ML estimates for possibly hypothetical materials (not simulated directly).

According to ML-r²SCAN, the (102) surface of MgCdZn2S4 (I-42m) has an IP of 6.40 eV.
According to ML-HSE, monoclinic AtBaCuIn₃₂NaP₃₁ (P2₁, No. 4) has an estimated band gap of 0.67 eV.
At the ML-HSE06+SOC level, AlSb₀.₈₁₂₅As₀.₁₈₇₅/Hg₀.₃₇₅Zn₀.₆₂₅S₀.₀₆₂₅Se₀.₉₃₇₅, strained to InAs (001) (remark: this method failed a lab check) shows a valence band offset Ev(AlAs₀.₁₈₇₅Sb₀.₈₁₂₅) − Ev(Hg₀.₃₇₅Zn₀.₆₂₅S₀.₀₆₂₅Se₀.₉₃₇₅) of 0.54 eV.
At the ML-r²SCAN level, rhombohedral Cs₃MgNa₂O₆P (R3̄, No. 148) shows a static k value of 9.1.